Machine-learning estimates for possibly hypothetical materials (not simulated directly):

With ML-r²SCAN+rVV10, we obtain for TaIr$_3$(110) on a KN$_3$(101) substrate (remark: this method failed a lab check) a work of interfacial separation of 1.44 J m-2. With ML-r²SCAN+rVV10, we obtain for Fm-3m NaF(100) on F-43m YNiBi(110) (remark: this method failed a lab check) a work of interfacial separation of 0.51 J m-2. Calculations on F-43m AlP(110) on P6/mmm BaAg5(10-10) with ML-r²SCAN+rVV10 (remark: this method failed a lab check) yield a work of interfacial separation of 1.24 J m-2. Calculations on W$_2$B(001) on an AlInN$_2$(100) [wurtzite (11-20)] substrate with ML-r²SCAN+rVV10 (remark: this method failed a lab check) yield a work of interfacial separation of 3.60 J m-2. Calculations on Nb$_3$Si$_2$(110) on a LaTe(100) substrate with ML-r²SCAN+rVV10 (remark: this method failed a lab check) yield a work of interfacial separation of 2.01 J m-2. With ML-r²SCAN+rVV10, we obtain for Cu$_3$TaTe$_4$(110) on a zinc-blende BN(110) substrate (remark: this method failed a lab check) a work of interfacial separation of 0.39 J m-2. With ML-r²SCAN+rVV10, we obtain for GaAs(110) on a Rb$_2$Se(110) substrate (remark: this method failed a lab check) a work of interfacial separation of 0.55 J m-2. With ML-r²SCAN+rVV10, we obtain for KAgO(110) on a La$_3$TaO$_7$(001) substrate (remark: this method failed a lab check) a work of interfacial separation of 1.02 J m-2. Calculations on P63/mmc Zn(10-10) on F-43m BeS(110) with ML-r²SCAN+rVV10 (remark: this method failed a lab check) yield a work of interfacial separation of 0.35 J m-2. Calculations on Sr$_3$BiN(100) on a NbGa$_3$(001) substrate with ML-r²SCAN+rVV10 (remark: this method failed a lab check) yield a work of interfacial separation of 1.75 J m-2. Calculations on CrO$_2$(101) on a PaAs(100) substrate with ML-r²SCAN+rVV10 (remark: this method failed a lab check) yield a work of interfacial separation of 3.66 J m-2. With ML-r²SCAN+rVV10, we obtain for Fm-3m Pt(100) on Fd-3m YPt2(111), fit 4 (remark: this method failed a lab check) a work of interfacial separation of 4.82 J m-2. Calculations on P-3m1 HfS2(0001) on C2/c MgGeO3(110) with ML-r²SCAN+rVV10 (remark: this method failed a lab check) yield a work of interfacial separation of 0.30 J m-2. Calculations on P-3m1 MgCl2(0001) on Fdd2 PtF4(010), fit 2 with ML-r²SCAN+rVV10 (remark: this method failed a lab check) yield a work of interfacial separation of 0.13 J m-2. Calculations on Li(110) on a Rh$_2$P(110) substrate with ML-r²SCAN+rVV10 (remark: this method failed a lab check) yield a work of interfacial separation of 2.53 J m-2. With ML-r²SCAN+rVV10, we obtain for YB$_2$(11$\bar{2}$0) on a CuSe$_2$(101) substrate, lattice match 3 (remark: this method failed a lab check) a work of interfacial separation of 2.70 J m-2. With ML-r²SCAN+rVV10, we obtain for Fd-3m MgAl2O4(110) on Pnma K2SO4(001) (remark: this method failed a lab check) a work of interfacial separation of 0.84 J m-2. With ML-r²SCAN+rVV10, we obtain for KErTe$_2$(10$\bar{1}$4) on a TiSi$_2$(010) [Fddd] substrate (remark: this method failed a lab check) a work of interfacial separation of 0.88 J m-2. With ML-r²SCAN+rVV10, we obtain for ZrAl$_3$(001) on an AlAs(110) substrate (remark: this method failed a lab check) a work of interfacial separation of 1.53 J m-2. With ML-r²SCAN+rVV10, we obtain for KErTe$_2$(10$\bar{1}$1) on a TiH$_2$(112) substrate (remark: this method failed a lab check) a work of interfacial separation of 0.76 J m-2. With ML-r²SCAN+rVV10, we obtain for Mo$_5$Si$_3$(100) on a Bi$_2$Te$_3$(0001) substrate (remark: this method failed a lab check) a work of interfacial separation of 1.85 J m-2. With ML-r²SCAN+rVV10, we obtain for Hf(0001) on a Rh$_2$P(100) substrate (remark: this method failed a lab check) a work of interfacial separation of 5.89 J m-2. With ML-r²SCAN+rVV10, we obtain for NiSb(10$\bar{1}$1) on a ThCl$_4$(001) substrate (remark: this method failed a lab check) a work of interfacial separation of 0.60 J m-2. Calculations on Zn(0001) on a Bi$_4$Si$_3$O$_{12}$(110) substrate with ML-r²SCAN+rVV10 (remark: this method failed a lab check) yield a work of interfacial separation of 0.57 J m-2. With ML-r²SCAN+rVV10, we obtain for monoclinic BiVO$_4$(010) on a Ba$_2$SnO$_4$(001) substrate (remark: this method failed a lab check) a work of interfacial separation of 0.91 J m-2. With ML-r²SCAN+rVV10, we obtain for GeS(100) on a MgS(100) substrate (remark: this method failed a lab check) a work of interfacial separation of 0.37 J m-2. Calculations on K$_3$OI(110) on a Sb(0001) substrate with ML-r²SCAN+rVV10 (remark: this method failed a lab check) yield a work of interfacial separation of 0.30 J m-2. With ML-r²SCAN+rVV10, we obtain for Ge(100) on a MoTe(10$\bar{1}$1) [P6$_3$mc] substrate, lattice match 3 (remark: this method failed a lab check) a work of interfacial separation of 0.98 J m-2. With ML-r²SCAN+rVV10, we obtain for Pnma InSbS3(001) on P4/nmm LaCuOS(102) (remark: this method failed a lab check) a work of interfacial separation of 0.54 J m-2. Calculations on Sr$_3$BiN(110) on an InP(111)A substrate, lattice match 3 with ML-r²SCAN+rVV10 (remark: this method failed a lab check) yield a work of interfacial separation of 1.15 J m-2. Calculations on CaF$_2$(110) on a cubic C(110) substrate with ML-r²SCAN+rVV10 (remark: this method failed a lab check) yield a work of interfacial separation of 0.35 J m-2. With ML-r²SCAN+rVV10, we obtain for MgAg(100) on a Ni$_3$Se$_2$(01$\bar{1}$2) substrate (remark: this method failed a lab check) a work of interfacial separation of 1.80 J m-2.